Estimates, from a fitted model

Table. ML-estimated a lattice parameter [Angstrom].
Cs2Zn3SnF12 (R-3m), 6.6
Mg0.2Cu0.8F2 (P42/mnm), 6.10
Tm12Fe2.2Pb2.8 (I4/mmm), 9.5
InTa4Se8 (F-43m), 10.1
CrFeCoAg (Fm-3m), 4.04
BaBi (Fm-3m), 7.7
Tl3SbTe3 (R3m), 9.9
Rb6Hg3As4S12 (R3), 10.2
CuSb3Pd (I4mm), 4.73
Ce2Ni17 (R-3m), 5.95
AuMnPdPt (Fm-3m), 4.91
TmIn3Pb2S8 (Pn-3m), 7.8
Cu0.975Sn0.025 (Fm-3m), 6.10
MnRu3 (Fm-3m), 3.98
Tl4SiEu3 (I4/mcm), 8.0
MnSAsO6 (P42nm), 7.3
CdIn1.9Al0.1Se4 (Fd-3m), 10.4
Eu2LiCoN2 (P42/mnm), 5.76
Sb0.85Te0.15 (P63/mmc), 4.46
Co0.64Zn0.36Fe2O4 (Fd-3m), 8.7
NiHfF6 (R-3), 5.44
Mg0.95Co0.05CO3 (R-3c), 4.75
Na2Hf3SF12 (R-3m), 6.7
Ta3O4 (P63/m), 8.5
Ba2CaV2O8 (R-3m), 5.88
Ag2KMoF6 (Fm-3m), 7.8
KSi2AlS6 (I41/acd), 9.4
Mo0.1Ti0.9Se2 (P-3m1), 3.43
Re0.73Pt0.27 (P63/mmc), 3.06
Cr1.95Mn0.05O3 (R-3c), 5.14
Sc0.92S0.08Ru2 (P63/mmc), 5.33
Rb2.25Cs0.75TaO8 (I-42m), 7.1